Approximate values from a learned model for materials that may not exist:

α-Ga2O3 (0001) with a NbPt2 overlayer / ML-r2SCAN / interface energy: 1.49 J/m²